Estimated by a model fitted to DFT

- o-HfO2 (Pca2_1, No. 29), Fe(Hf)-Ni(i) associate: ML-predicted hybrid DFT (HSE06) complex binding energy for Fe(Hf)⁺ + Ni(i)³⁺ -> (Fe(Hf)–Ni(i))⁴⁺ (positive = bound) 0.45 eV
- 4H-SiC, Ge(C)-Si(C) associate: surrogate hybrid DFT (HSE06) (remark: shallow levels aren't counted) (2+/+) thermodynamic transition level below the conduction band edge 2.49 eV